Surrogate-model predictions

At the ML-r2SCAN+rVV10 level, Pbcn V2C(111) on P4/mmm PdHg(110) shows a work of separation of 2.92 J m⁻². According to ML-r2SCAN+rVV10, orthorhombic Nb2C(100)/tetragonal Ca4As2O(001) (remark: this method failed a lab check: work of separation) has a work of separation of 1.58 J m⁻². According to ML-r2SCAN+rVV10, monoclinic CoGe(110)/tetragonal FePt(101) has a work of separation of 3.25 J m⁻². At the ML-r2SCAN+rVV10 level, cubic NbO(100)/SnSe(010) [Cmcm] (remark: this method failed a lab check: work of separation) shows a work of separation of 1.65 J m⁻². According to ML-r2SCAN+rVV10, trigonal SiO2(10-10)/trigonal HfS2(0001) has a work of separation of 0.8 J m⁻². At the ML-r2SCAN+rVV10 level, R-3m PdCoO2(01-12) on P63/mmc InGaO3(11-20) (remark: this method failed a lab check: work of separation) shows a work of separation of 1.29 J m⁻². According to ML-r2SCAN+rVV10, hexagonal Si3N4(10-10)/cubic SrS(100) has a work of separation of 1.27 J m⁻². At the ML-r2SCAN+rVV10 level, P63/mmc Ti2AlN(0001) on C2/c BiVO4(11-1) (remark: this method failed a lab check: work of separation) shows a work of separation of 3.95 J m⁻². At the ML-r2SCAN+rVV10 level, orthorhombic VB(001)/tetragonal YSi2(001) shows a work of separation of 3.95 J m⁻². At the ML-r2SCAN+rVV10 level, Cmc21 Bi2GeO5(100) on Pnnm FeAs2(010) shows a work of separation of 1.13 J m⁻². According to ML-r2SCAN+rVV10, P-3m1 Sm2O2Se(01-11) on P-3m1 BaMg2Bi2(10-11) has a work of separation of 0.64 J m⁻². At the ML-r2SCAN+rVV10 level, NaTaO3(001) (orthorhombic perovskite type) with an Au(111) overlayer (remark: this method failed a lab check: a work of adhesion's change between two substrates) shows a work of separation of 0.56 J m⁻². At the ML-r2SCAN+rVV10 level, cubic ZrN(100)/rhombohedral BaSnF6(11-20) (remark: this method failed a lab check: work of separation) shows a work of separation of 2.13 J m⁻². At the ML-r2SCAN+rVV10 level, hexagonal Sc5Si3(0001)/hexagonal PrBr3(10-10) (remark: this method failed a lab check: work of separation) shows a work of separation of 0.95 J m⁻². At the ML-r2SCAN+rVV10 level, bcc Cs(100)/L21 Co2MnSn(110) shows a work of separation of 0.94 J m⁻². At the ML-r2SCAN+rVV10 level, hexagonal NiSb(10-10)/hexagonal ZnO(11-20) (remark: this method failed a lab check: work of separation) shows a work of separation of 0.67 J m⁻².